Provenance: each value below was estimated by a machine-learned model emulating the named method, and none was calculated or measured. Some random noise has been added.

Within estimated hybrid DFT (HSE06), the neutral-pair binding energy for a vacancy on the S sublattice in the first coordination shell of Bi on the S sublattice in monolayer WS2 comes to about 1.0 eV.
The estimated DFT (r2SCAN) data give the bulk-to-interface segregation energy for F at an interstitial site located at the Ge(100)/a-SiO2 boundary (remark: an idealized interface; a learned potential made the glass) as -2.0 eV.
We report the estimated hybrid DFT (HSE06) neutral complex binding energy for monolayer WS2 with the Ti adatom sitting right next to one Be atom in place of a host W atom as 5.54 eV.
Our estimated hybrid DFT (HSE06) estimate of the pairing energy (neutral defects, positive = bound) for a Fᵢ-Scᵢ pair in Cu₂O (Pn-3m, #224) is 2.8 eV.
This section concerns the S-on-Si substitution at the interface between a-Al2Hf2O7 and Si(100) (remark: an idealized interface; a learned potential made the glass), whose segregation energy per atom (most stable interface position minus a position inside the semiconductor) in estimated DFT (r2SCAN) is -1.3 eV.
The estimated hybrid DFT (HSE06) prediction for the association energy (neutral pair from neutral constituents, isolated defects minus complex) of the complex formed by barium replacing beryllium and lanthanum replacing beryllium in wurtzite BeO is about 0.3 eV.
In the case of the Ba_W substitutional defect with substitutional Y on the W site as its nearest neighbour in monolayer WS2, the association energy (energy released on pairing, with all species neutral) from estimated hybrid DFT (HSE06) is 0.49 eV.
In estimated DFT (r2SCAN), the interfacial segregation energy (energy at the preferred interface site, taking the semiconductor interior as zero) associated with the a-Ga2O3/Si(100) heterointerface hosting one Co atom in an interstitial position (remark: an idealized interface; a learned potential made the glass) is 0.0 eV.
The estimated r²SCAN+rVV10 result for the interfacial work of separation (both surfaces relaxed, impurity retained by the one that binds it more strongly) of Mo(110)/Ti-terminated TiB2(0001) with 11.8 C atoms per square nanometre between film and substrate (remark: this method has passed no lab check, and failed one on pairs that react) is 6.9 J/m^2.
System: Re on Hf's site next to interstitial Nb in HfO2 (Pca21); functional: estimated hybrid DFT (HSE06); binding energy (positive if they attract) (between neutral defects): 6.13 eV.
The estimated DFT (r2SCAN) prediction for the interface segregation energy (lowest-energy interface site minus semiconductor bulk site) of an interface between W (bcc) and Ge(111) containing interstitial N (remark: an idealized interface) is about -1.93 eV.
Here the binding energy (positive if they attract) (between neutral defects) for Sc on Ge's site next to Ta on Ge's site in zinc-blende SiGe (F-43m, an ordered alloy) is given by estimated hybrid DFT (HSE06) as 1.0 eV.
The estimated hybrid DFT (HSE06) prediction for the complex binding energy for neutral pair from neutral constituents (isolated defects minus complex) of the (Ca_{Si}–Pt_{Si}) defect complex in diamond cubic silicon is about 1.4 eV.
The short answer is that the estimated DFT (r2SCAN) work of separation for In(101) deposited over F at 1/3 monolayer coverage on LiF(001) (remark: not checked against measurements) is about 0.14 J/m^2.
Q: What is the estimated hybrid DFT (HSE06) Eb (neutral pair from neutral constituents, positive = bound) for a vacancy of W next to Ag on W's site in 2H-WSe2 (P63/mmc)? A: 0.64 eV.
